Machine-learning estimates, not calculations

According to estimated HSE06, a pair made of arsenic on a lattice site and a lithium interstitial in diamond-cubic germanium in Fd-3m has a binding energy E<sub>b</sub> for (As<sub>Ge</sub>-Li<sub>i</sub>)<sup>0</sup> from As<sub>Ge</sub><sup>+1</sup> + Li<sub>i</sub><sup>+1</sup> + 2 e⁻ (positive means attraction) of 0.05 eV. At the surrogate HSE06 level, a pair made of a phosphorus-for-silicon substitution and a scandium-for-silicon substitution in α-quartz silicon dioxide shows a binding energy E<sub>b</sub> for (P<sub>Si</sub>-Sc<sub>Si</sub>)<sup>0</sup> from P<sub>Si</sub><sup>+1</sup> + Sc<sub>Si</sub><sup>-1</sup> (positive means attraction) of 1.51 eV. According to ML-estimated HSE06, Ni on Si's site next to a vacancy of Si in diamond cubic Si in Fd-3m has a binding energy E<sub>b</sub> for Fermi energy at the valence band edge (positive means attraction) of 2.29 eV. According to estimated HSE06, a pair made of a carbon-for-nitrogen substitution and a calcium-for-gallium substitution in wurtzite gallium(III) nitride in P6<sub>3</sub>mc has a binding energy E<sub>b</sub> for neutral pair from neutral constituents (positive means attraction) of 0.76 eV. According to ML-HSE06, a pair made of an arsenic-for-silicon substitution and a scandium-for-germanium substitution in zinc-blende Si<sub>0.5</sub>Ge<sub>0.5</sub> (compositionally ordered alloy) has a binding energy E<sub>b</sub> for Fermi energy at the valence band edge (positive means attraction) of 0.8 eV. At the surrogate HSE06 level, a pair made of a boron-for-indium substitution and a titanium-for-gallium substitution in monoclinic indium gallium zinc oxide (InGaZnO<sub>4</sub>) in P2/m (compositionally ordered alloy) (remark: shallow levels aren't counted) shows a trap level E<sub>t</sub> − E<sub>v</sub> (+2/+1) of 0.06 eV. At the ML-HSE06 level, a pair made of a lanthanum-site vacancy and a sodium interstitial in A-lanthanum(III) oxide shows a binding energy E<sub>b</sub> for (V<sub>La</sub>-Na<sub>i</sub>)<sup>+1</sup> from V<sub>La</sub><sup>0</sup> + Na<sub>i</sub><sup>+1</sup> (positive means attraction) of 1.22 eV. At the estimated HSE06 level, a pair made of a cadmium-for-hafnium substitution and a scandium-for-hafnium substitution in polar orthorhombic hafnium dioxide in Pca2<sub>1</sub> (remark: shallow levels aren't counted) shows a trap level E<sub>t</sub> − E<sub>v</sub> (0/-1) of 0.94 eV. At the estimated HSE06 level, a pair made of a chlorine-for-antimony substitution and a titanium-for-gallium substitution in zinc-blende gallium(III) antimonide (remark: shallow levels aren't counted) shows a trap depth E<sub>c</sub> − E<sub>t</sub> (+2/+1) of 0.72 eV. According to surrogate r²SCAN, C migration by the interstitial mechanism in SnO2 in P42/mnm (rutile, charge 0) has a migration barrier of 1.65 eV. At the ML-r²SCAN level, I migration by the vacancy mechanism in NiSi in Pnma (orthorhombic, on Si's site, paired with a vacancy of Si) shows a migration barrier of 1.84 eV. According to ML-HSE06, carbon-vacancy-assisted migration of carbon-site rhenium in diamond-cubic carbon (charge state +1) has a migration barrier of 8.42 eV. At the ML-HSE06 level, Ga on W's site next to interstitial K in 2H-WSe2 in P63/mmc (remark: shallow levels aren't counted) shows a trap depth E<sub>c</sub> − E<sub>t</sub> (0/-1) of 1.18 eV. At the estimated r²SCAN level, yttrium-vacancy-assisted migration of yttrium-site lanthanum in rhombohedral yttrium oxide fluoride (charge state -3) shows a migration barrier of 3.14 eV. According to ML-predicted HSE06, a pair made of a carbon-for-oxygen substitution and a tin-for-zirconium substitution in tetragonal zirconium orthosilicate (ZrSiO<sub>4</sub>) in I4<sub>1</sub>/amd (remark: shallow levels aren't counted) has a trap level E<sub>t</sub> − E<sub>v</sub> (+6/+4) of 1.21 eV. At the ML-predicted r²SCAN level, migration of the calcium interstitial in zinc-blende cadmium(II) telluride (charge state +2) shows a migration barrier of 0.9 eV.